These calculated values have been blurred a little, so none is exact

Formula & Space group & Case & Theory & Remark & Result \\
\hline
HfO2 & Pca21 & hydrogen interstitial beside a hafnium vacancy & approximate HSE06 & the host may rearrange around v_Hf–H_i(+1); v_Hf(0) can rearrange into a lower defect; the host may rearrange around v_Hf(0); v_Hf can rearrange into a lower defect & binding energy (positive if they attract) (v_Hf(0) + H_i(+1) → v_Hf–H_i(+1)) 1.54 eV \\
wurtzite GaN & - & vacancy on the Ga sublattice paired with Fe substituting for Ga at nearest-neighbour distance & approximate HSE06 & - & complex binding energy for total charge -3 0.38 eV \\
SiC & P63mc & interstitial P atom with charge -1, 4H & approximate HSE06 & - & migration barrier (within the (0 0 1) plane) 1.71 eV \\
HfZrO4 & Pc & N_O-Y_Zr complex, an ordered alloy & approximate HSE06 & - & stabilization energy of the pair in N_O(+1) + Y_Zr(-1) → N_O–Y_Zr(0) -0.33 eV \\
corundum (Al2O3) & - & Ca replacing an Al atom & approximate HSE06 & - & +2/+1 thermodynamic level (from VBM) 0.38 eV \\
monoclinic ZrO2 & P21/c & strontium at a zirconium site paired with titanium in place of one zirconium atom & approximate HSE06 & the host may rearrange around Sr_Zr–Ti_Zr(0); the host may rearrange around Sr_Zr(0) & binding energy (positive if they attract) (between neutral defects) 1 eV \\
monoclinic Ga2O3 & - & S-on-O substitution and substitutional Li on the Ga site on neighbouring sites & approximate HSE06 & Li_Ga–S_O(+6) may not be converged; S_O(+4) may not be converged; the host may rearrange around S_O(+4) & binding energy (positive if they attract) (Fermi level at the host's own trapped hole's level) 5.94 eV \\